Ag24SeS7F8 (No. 146) | ML-DFT (r2SCAN) | estimated band gap: 0.64 eV